| compound | symmetry | method | isochoric specific heat at 298 K [J/(g K)] |
|---|---|---|---|
| BeIrY3Se7 | P6_3 | ML-r²SCAN+rVV10 | 0.27 |
| HgCd3RbI6Cl3 | Pnma | ML-r²SCAN+rVV10 | 0.23 |
| MgTeO4 | Pbcn | ML-r²SCAN | 0.49 |
| SnCaCu2Te2S2 | C2 | ML-r²SCAN+rVV10 | 0.31 |
| TcNa2I6 | P2_1/c | ML-r²SCAN+rVV10 | 0.24 |
| MoScN3 | P6_3 | ML-r²SCAN | 0.49 |
| KSn(Y2O4)F | P21/c | ML-r²SCAN+rVV10 | 0.45 |
| GeS2 | I41/acd | ML-r²SCAN+rVV10 | 0.48 |